Rough figures, taken from calculations and perturbed at random

Calculations on a complex of Hf on the Ge sublattice and the O vacancy at nearest-neighbour separation in quartz-type GeO2 with approximate HSE06 yield a charge-neutral pair binding energy of -0.61 eV.
With approximate HSE06, we obtain for interstitial C next to interstitial O in 4H-SiC a fixed-charge binding energy for C_i(0) + O_i(-2) → C_i–O_i(-2) of 1.52 eV.